Zr2NbVZn (P-62m)
functional: ML-r²SCAN
free-carrier plasma frequency: 2.4 eV

(210) NSc surface (Pnma)
functional: ML-RPBE
RPBE adsorption energy of H: -0.2 eV

CdZnTe2(001)/LaC2 interface
functional: ML-r²SCAN
γ_int: -0.8 J m⁻²

Co3Ge2N6Sr3 (P-42_1c)
functional: ML-r²SCAN
shear elastic modulus: 52 GPa

yttrium in gold at 700 K
functional: ML-r²SCAN
ΔG_seg at grain boundaries: -0.4 eV

Sr2SbIrO6 (Fm-3m), (110) surface
functional: ML-r2SCAN+U
γ_surf: 1.4 J m⁻²

AsGePZn (Cc), Cd substituting for P
functional: ML-r2SCAN with HSE06 band edges
remark: further charges may be stable
E(0/-) - E_VBM: 0.7 eV

In0.5Al0.125Ga0.375As/In0.375Al0.625As0.25Sb0.75 heterostructure, coherently strained to (001)-oriented InP
functional: ML-HSE06 with spin–orbit coupling
remark: this method failed a lab check
conduction band offset E_c(In0.375Al0.625As0.25Sb0.75) − E_c(In0.5Al0.125Ga0.375As): 0.8 eV

Bi(01-12)/single-layer WS2 contact
functional: ML-r2SCAN+rVV10
unrelaxed work of separation W_sep: 0.3 J m⁻²

Nd2NiO4 (I4/mmm)
functional: ML-HSE06
ion-clamped dielectric constant: 4.6

monolayer PtS2 on Bi(01-12)
functional: ML-r2SCAN+rVV10
unrelaxed work of separation W_sep: 0.4 J m⁻²

scandium in gold at 650 K
functional: ML-r²SCAN
ΔG_seg at grain boundaries: -0.2 eV